# Neural-network predictions (not simulated directly)

Calculations on AlAs0.875P0.125/Cd0.25Mg0.75S on AlSb(001) with ML-HSE06+SOC (remark: this method failed a lab check) yield a barrier height for holes going from the first layer to the second layer of 1.62 eV. With ML-HSE06+SOC, we obtain for In0.4375Al0.375Ga0.1875As0.9375P0.0625/Hg0.6875Mg0.3125S on InP(001) (remark: this method failed a lab check) a barrier height for holes going from the first layer to the second layer of 0.76 eV. Calculations on the GaAs1−xSbx (x = 0.3125)/Zn0.5625Cd0.4375S0.6875Se0.3125 interface on a (001) GaAs substrate with ML-HSE06+SOC (remark: this method failed a lab check) yield a barrier height for holes going from the first layer to the second layer of 1.68 eV. Calculations on In0.75Ga0.25As0.75P0.25/In0.4375Ga0.5625P on CdSe0.875Te0.125(001) with ML-HSE06+SOC (remark: this method failed a lab check) yield a barrier height for holes going from the first layer to the second layer of 0.08 eV. With ML-HSE06+SOC, we obtain for the CdxMg1−xTe (x = 0.25)/Hg0.4375Cd0.5Mg0.0625Te interface on a (110) CdTe substrate (remark: this method failed a lab check) a barrier height for holes going from the first layer to the second layer of -0.67 eV. With ML-HSE06+SOC, we obtain for the InxGa1−xAs (x = 0.1875)/Si1−xGex (x = 0.125) interface on a (001) Si0.25Ge0.75 substrate (remark: this method failed a lab check) a barrier height for holes going from the first layer to the second layer of 0.18 eV. Calculations on the MgS1−xTex (x = 0.0625)/CdxMg1−xS (x = 0.125) interface on a (110) GaAs substrate with ML-HSE06+SOC (remark: this method failed a lab check) yield a barrier height for holes going from the first layer to the second layer of 0.61 eV. With ML-HSE06+SOC, we obtain for the AlxGa1−xSb (x = 0.5625)/In0.9375Ga0.0625P0.3125Sb0.6875 interface on a (001) InP0.375Sb0.625 substrate (remark: this method failed a lab check) a barrier height for holes going from the first layer to the second layer of -0.01 eV. With ML-HSE06+SOC, we obtain for the InxGa1−xP (x = 0.5)/In0.125Ga0.875As0.4375P0.5625 interface on a (001) Si substrate (remark: this method failed a lab check) a barrier height for holes going from the first layer to the second layer of -0.20 eV. Calculations on the In0.25Al0.3125Ga0.4375N/InxAl1−xN (x = 0.1875) interface on a (0001) ZnO substrate with ML-HSE06+SOC (remark: this method failed a lab check) yield a barrier height for holes going from the first layer to the second layer of 0.27 eV. With ML-HSE06+SOC, we obtain for GaP0.6875Sb0.3125/Al0.5Ga0.5As on GaAs(110) (remark: this method failed a lab check) a barrier height for holes going from the first layer to the second layer of 0.45 eV. Calculations on Hg0.1875Cd0.8125S0.875Te0.125/In0.1875Ga0.8125Sb on In0.875Al0.125As(001) with ML-HSE06+SOC (remark: this method failed a lab check) yield a barrier height for holes going from the first layer to the second layer of -1.50 eV.